Throughout this document, values are a machine-learned model's estimates of what the named functional would produce, not calculations or measurements. Some random noise has been added.

In the case of the Tl(0001)-on-aluminium diboride-type MgB2(10-11) interface carrying 4.9 Mn atoms per square nanometre (remark: this method has passed no lab check, and failed one on pairs that react), the relaxed interfacial work of separation from estimated r2SCAN+rVV10 is 1.8 J/m2.
If you need the neutral binding energy (referenced to the two isolated neutral defects, positive if pairing is favoured) for an empty Hf lattice site directly beside C at an interstitial site in polar orthorhombic HfO2, estimated HSE06 gives 7.4 eV.
We report the estimated r2SCAN segregation energy per dopant atom for As substituting for Si at the interface that SiGe(001) forms with Rh (remark: an idealized interface) as -0.9 eV.
In estimated HSE06, the neutral complex binding energy associated with germanium containing one Nb atom in an interstitial position and one Al atom in an interstitial position as nearest neighbours is about 1.2 eV.
For the relaxed separation work (lower of the values for leaving the impurity on the film or on the substrate) of the interface between Pt(111) and IrO2(110) (rutile structure) containing F at a coverage of 0.25 ML (remark: this method has passed no lab check, and failed one on pairs that react), estimated r2SCAN+rVV10 yields about 1.4 J/m².
Estimated HSE06 pair binding energy (energy of the isolated neutral defects minus that of the neutral pair) for a defect pair in zinc-blende GaAs with one Ag atom in place of a host Ga atom next to Cr substituting for Ga: 1.0 eV.
For a system consisting of the Sn(100)-on-spinel-type ZnAl2O4(001) interface carrying B at a coverage of 0.93 ML (remark: this method failed a lab check: a work of adhesion's change between two substrates), the estimated r2SCAN+rVV10 relaxed work of adhesion is 0.89 J/m2.
Note on a pair of adjacent defects in In2O3 comprising Pd at an interstitial site and Fe at an interstitial site (remark: all defects neutral): defect-defect binding energy with estimated HSE06 is about 1.14 eV.
For Si at a site normally held by O as a nearest neighbour of Al substituting for Ti in TiO2 (P42/mnm), the neutral complex binding energy expected from estimated HSE06 is 0.6 eV.
The estimated r2SCAN+rVV10 relaxed work of separation for the Sb(0001)/CuAl2-type W2B(101) boundary decorated with H at 2.33 monolayer coverage (remark: this method has passed no lab check, and failed one on pairs that react) is 0.8 J/m².
The short answer is that the estimated r2SCAN+rVV10 relaxed work of separation (cost per unit area of detaching the film, with the impurity on the more favourable face) for Cd(0001)/B-ended AlB2(0001) (aluminium diboride structure) with N at an areal density of 11.0 nm^-2 between film and substrate (remark: this method has passed no lab check, and failed one on pairs that react) is about 0.6 J/m2.
[estimated HSE06] The interstitial-to-cluster binding energy for a single O interstitial bound to a cluster of four Si substituted next to a vacancy in Ge (remark: all defects neutral) is 2.92 eV.
Applied to amorphous TiO2 on Si(001) with the Ru interstitial at the interface (remark: an idealized interface; a learned potential made the glass), estimated r2SCAN gives the segregation energy (negative when the best interface site is more stable than a site inside the semiconductor) as about -0.46 eV.
If you need the film-substrate work of separation (including relaxation, with the impurity remaining on the surface where it is more stable) for the Au(001)/α-cristobalite-type SiO2(101) interface with Mg at 10.6 atoms per nm² (remark: this method failed a lab check: a work of adhesion's change between two substrates), estimated r2SCAN+rVV10 gives about 0.7 J/m2.
The estimated r2SCAN data give the segregation energy (minimum dopant energy over interface sites minus its energy within the semiconductor) for B at an interstitial site placed at the TaRu-on-SiGe(001) interface (remark: an idealized interface) as about -4.0 eV.
If estimated HSE06 is used for an extra Ti atom between lattice sites immediately neighbouring the Mo_Ge substitutional defect in GeO2 (P3121), the resulting association energy (energy released on pairing, with all species neutral) is 2.50 eV.
In the case of Na2O(111) (antifluorite structure) coated with Ir(111), with O impurities at 3.8e14 cm⁻² at the boundary (remark: this method failed a lab check: a work of adhesion's change between two substrates), the work of separation (relaxed separated slabs minus the joined interface, per unit area, with the impurity on its preferred side) from estimated r2SCAN+rVV10 is about 0.8 J/m².
Method: estimated r2SCAN; property: interface segregation energy (lowest-energy interface site minus semiconductor bulk site); structure: substitutional Be at the Si(001) face beneath a layer of BaGe6 (relaxed from COD 4341768) (remark: an idealized interface); value: about -1.9 eV.
